Task: estimate the ML-r²SCAN+rVV10 result for Rb4P2S6 (space group P21/c).
Answer: vibrational free energy (298 K) -25 meV/atom

Q: What does ML-r²SCAN give for MgNbRu3PtO10 (space group I-4m2)?
A: The vibrational free energy (298 K) is 48 meV/atom.

Task: estimate the ML-r²SCAN result for NaB3O5 (space group Pna21).
Answer: vibrational free energy (298 K) 104 meV/atom

Task: estimate the ML-r²SCAN result for ZnSi2 (space group Pnnm).
Answer: vibrational free energy (298 K) 7 meV/atom

Q: What does ML-r²SCAN give for TiMn6Ge6 (space group P6/mmm)?
A: The vibrational free energy (298 K) is -3 meV/atom.

Q: What does ML-r²SCAN+U give for TiV3O8 (space group Cm)?
A: The vibrational free energy (298 K) is 53 meV/atom.

Task: estimate the ML-r²SCAN result for BaZnF4 (barium zinc fluoride) (space group P21/c).
Answer: vibrational free energy (298 K) -5 meV/atom

Task: estimate the ML-r²SCAN result for ScMoN3 (space group Ama2).
Answer: vibrational free energy (298 K) 53 meV/atom

Task: estimate the ML-r²SCAN+U+rVV10 result for Cs3HgCl5 (space group I4/mcm).
Answer: vibrational free energy (298 K) -76 meV/atom

Task: estimate the ML-r²SCAN+rVV10 result for ZnIn2Se3Te (space group P1).
Answer: vibrational free energy (298 K) -45 meV/atom

Q: What does ML-r²SCAN+U give for Mg2Pd3Ti2O12 (space group P-1)?
A: The vibrational free energy (298 K) is 53 meV/atom.

Q: What does ML-r²SCAN give for InAsO3 (space group R3m)?
A: The vibrational free energy (298 K) is 29 meV/atom.

Q: What does ML-r²SCAN give for GdNbO4 (gadolinium niobate) (space group P2/c)?
A: The vibrational free energy (298 K) is 39 meV/atom.

Task: estimate the ML-r²SCAN result for Ba2Si3AgP5Pd (space group P-1).
Answer: vibrational free energy (298 K) -7 meV/atom

Task: estimate the ML-r²SCAN result for LiEu2Al3Si4O16 (space group Pm).
Answer: vibrational free energy (298 K) 70 meV/atom

Task: estimate the ML-r²SCAN result for Ba2NiZn (space group P63/mmc).
Answer: vibrational free energy (298 K) -72 meV/atom